Machine-learning estimates, not calculations

| compound | symmetry | case | theory | result |
|---|---|---|---|---|
| ZnO | - | substitutional Ag impurity at the Zn site complexed with a substitutional Se impurity at the O site | ML-HSE | binding energy E_b for (Ag_Zn–Se_O)⁺¹ from Ag_Zn⁺¹ + Se_O⁰ (energy released on pairing) 1.01 eV |
| zinc-blende GaAs | F-43m | In on Ga's site next to Lu on Ga's site | ML-estimated HSE | binding energy E_b for E_F at the VBM (energy released on pairing) -0.03 eV |
| monoclinic HfO2 | P21/c | Br on O's site next to N on O's site | estimated HSE | binding energy E_b for (Br_O–N_O)⁺⁵ from Br_O⁺¹ + N_O⁺⁴ (energy released on pairing) -0.03 eV |
| h-BN | P63/mmc, no. 194 | interstitial Cl complexed with interstitial Ni | ML-HSE | binding energy E_b for (Cl_i–Ni_i)⁰ from Cl_i⁰ + Ni_i⁰ (energy released on pairing) 1.31 eV |
| A-La2O3 | - | substitutional P impurity at the La site complexed with a substitutional Sc impurity at the La site | ML-HSE | binding energy E_b for (P_La–Sc_La)⁻³ from P_La⁻³ + Sc_La⁰ (energy released on pairing) 0.25 eV |
| antiferrodistortive SrTiO3 | - | substitutional S impurity at the O site complexed with interstitial H | ML-predicted HSE | binding energy E_b for (S_O–H_i)⁺³ from S_O⁺² + H_i⁺¹ (energy released on pairing) 0.07 eV |
| 2H-WS2 | P63/mmc, no. 194 | substitutional Mo impurity at the W site complexed with interstitial K | estimated HSE | binding energy E_b for E_F at midgap (energy released on pairing) -0.07 eV |
| Si2N2O | Cmc21 | La on Si's site next to interstitial H | ML-HSE | binding energy E_b for (La_Si–H_i)⁰ from La_Si⁻¹ + H_i⁺¹ (energy released on pairing) 1.94 eV |
| 4H-SiC | - | substitutional Sc impurity at the Si site complexed with a substitutional Ti impurity at the C site | ML-estimated HSE | binding energy E_b for E_F at midgap (energy released on pairing) 0.33 eV |
| MgO | - | substitutional B impurity at the Mg site complexed with a substitutional Br impurity at the O site | ML-estimated HSE | binding energy E_b for (B_Mg–Br_O)⁻² from B_Mg⁻¹ + Br_O⁻¹ (energy released on pairing) 3.08 eV |
| rutile SnO2 | P42/mnm | Re on Sn's site next to Zn on Sn's site | ML-predicted HSE | binding energy E_b for E_F at midgap (energy released on pairing) 2.87 eV |
| rutile GeO2 | - | substitutional Ca impurity at the Ge site complexed with a substitutional Y impurity at the Ge site | ML-HSE | binding energy E_b for (Ca_Ge–Y_Ge)⁻¹ from Ca_Ge⁰ + Y_Ge⁻¹ (energy released on pairing) 0.69 eV |
| AlN | - | N antisite on the Al site complexed with interstitial H | surrogate HSE | binding energy E_b for (N_Al–H_i)⁻¹ from N_Al⁰ + H_i⁻¹ (energy released on pairing) 3.51 eV |
| monoclinic ZrO2 | P21/c, no. 14 | interstitial Cr complexed with the O self-interstitial | estimated HSE | binding energy E_b for (Cr_i–O_i)⁺³ from Cr_i⁺³ + O_i⁰ (energy released on pairing) 0.22 eV |
| GaN | - | substitutional Fe impurity at the Ga site complexed with a substitutional P impurity at the Ga site | surrogate HSE | binding energy E_b for (Fe_Ga–P_Ga)⁺¹ from Fe_Ga⁻¹ + P_Ga⁺² (energy released on pairing) 1.17 eV |
| Si | - | interstitial Be complexed with interstitial F | ML-HSE | binding energy E_b for E_F at midgap (energy released on pairing) 1.23 eV |
| beta-Ga2O3 | - | substitutional F impurity at the O site complexed with a substitutional Na impurity at the Ga site | estimated HSE | binding energy E_b for (F_O–Na_Ga)⁻¹ from F_O⁺¹ + Na_Ga⁻² (energy released on pairing) 1.59 eV |
| diamond-cubic Ge | Fd-3m | N on Ge's site next to interstitial Na | estimated HSE | binding energy E_b for neutral defects (energy released on pairing) 1.28 eV |
| alpha-quartz SiO2 | P3221 | As on O's site next to a vacancy of O | estimated HSE | binding energy E_b for neutral defects (energy released on pairing) 1.46 eV |
| InP | - | substitutional Cl impurity at the P site complexed with interstitial vanadium | surrogate HSE | binding energy E_b for (Cl_P–vanadium_i)⁺³ from Cl_P⁺² + vanadium_i⁺¹ (energy released on pairing) -0.36 eV |
| zinc-blende SiGe | F-43m | Sb on Si's site next to interstitial Co, an ordered alloy | surrogate HSE | binding energy E_b for (Sb_Si–Co_i)⁰ from Sb_Si⁺¹ + Co_i⁰ + e⁻ (energy released on pairing) 0.19 eV |
| beta-Si3N4 | - | substitutional Ta impurity at the Si site complexed with a substitutional Zn impurity at the Si site | ML-estimated HSE | binding energy E_b for (Ta_Si–Zn_Si)⁻³ from Ta_Si⁻¹ + Zn_Si⁻² (energy released on pairing) -0.71 eV |
| cubic Y2O3 | - | interstitial K complexed with the Y self-interstitial | ML-predicted HSE | binding energy E_b for neutral defects (energy released on pairing) 0.61 eV |
| zinc blende ZnS | F-43m, no. 216 | substitutional Na impurity at the Zn site complexed with interstitial F | ML-HSE | binding energy E_b for (Na_Zn–F_i)⁰ from Na_Zn⁻¹ + F_i⁺¹ (energy released on pairing) 0.99 eV |